Rough figures, taken from calculations and perturbed at random.

For diffusion of interstitial tungsten in zircon-type ZrSiO4 (+2 charge state, unpaired electrons: 2) (remark: If the spin changes on the way, to 0 unpaired electrons, the barrier in r2SCAN could be as low as 0.99 eV; If the spin changes on the way, to 0 unpaired electrons, the barrier in HSE06 could be as low as 1.05 eV), the migration energy (Em) parallel to [0 0 1] at the approximate HSE level of theory is about 0.86 eV.
We report the approximate r2SCAN+rVV10 with HSE06 band edges conduction band lineup (top layer measured from the bottom layer) for monolayer BiTeI stacked on monolayer HfNCl as about -1.2 eV.
The table lists the approximate r²SCAN band line-up shift (Si0.5Ge0.5 minus Si) for N substituting for Ge or Si at the Si0.5Ge0.5/Si(001) heterointerface (2D concentration of 1.69×10¹⁴ atoms per cm²) (remark: another sort of site lies lower; the alloy is an ordered stand-in) as 0.02 eV.
The approximate HSE value of the impurity energy in bulk germanium relative to bulk silicon for the Cu interstitial at the interface between Ge and the Si(111) substrate (2D concentration of 1.95×10¹⁴ atoms per cm²) (remark: another sort of site lies lower) is 0.45 eV.
Applied to Li2CN2 (101) on a triclinic HfZrO4 (101) [baddeleyite (-101)] substrate, approximate r2SCAN+rVV10 with HSE06 band edges gives the conduction band lineup (film measured from the substrate) as 0.95 eV.
Method: approximate HSE; property: Eb (neutral pair from neutral constituents, positive if bound); structure: the zinc-chlorine pair (Zn_Cu–Cl_O) in Cu2O (#224); value: 1.8 eV.
Question: For the hydrogen-gallium pair (H_i–Ga_Si) in 4H-SiC (#186), what is the Eb (neutral pair from neutral constituents, positive if bound) in approximate HSE? Answer: about 3.2 eV.
The approximate HSE value of the Eb (neutral pair from neutral constituents, positive if bound) for the hafnium-aluminum pair (Hf_Si–Al_Si) in β-Si3N4 (#176) is about -0.02 eV.
Modelling a substitutional vanadium impurity at the silicon site next to a substitutional scandium impurity at the silicon site in 4H-SiC (#186) with approximate r²SCAN, one finds that the Eb (Sc_Si⁻ + vanadium_Si⁻ → (Sc_Si-vanadium_Si)²⁻, positive if bound) is about -0.62 eV.
As for the Ge-site As impurity in the amorphous overlayer of Ti0.33(Si,Ge)0.67/Si0.5Ge0.5 contact sample #2 (site #5, neighbors Ti ×5, Ge ×1, Si ×1), the change in electron barrier height (ΔΦB,n) with approximate HSE06 (VASP, unrelaxed, k points: 2) comes out at -0.08 eV.
Approximate r2SCAN+rVV10 with HSE06 band edges predicts the valence band lineup (film measured from the substrate) for MgGeAs2 (001) on an Ag3AsS3 (11-20) substrate to be 0.2 eV.
The approximate r2SCAN+rVV10 with HSE06 band edges result for the conduction band lineup (film measured from the substrate) of ZnPdF6 (01-12) on a zinc-blende BN (110) substrate is about -4.0 eV.
Approximate PBE0 puts the (+/0) donor level above the valence band for a substitutional zinc impurity at the aluminum site (Zn_Al) in α-Al2O3 at about 0.6 eV.
In this work, the conduction band lineup (second layer measured from the first layer) for an AlP/InxGa1−xP (x = 0.4375) heterostructure on GaAs(001) at the approximate HSE06 + SOC level is 0.15 eV.
The (0/3−) transition level above the valence band obtained with approximate r²SCAN for the magnesium-gallium pair (Mg_Ti–Ga_Ti) in rutile (TiO2) (remark: sensitive to the host's soft mode; Ga_Ti–Mg_Ti(0) may not be converged) is about -0.33 eV.
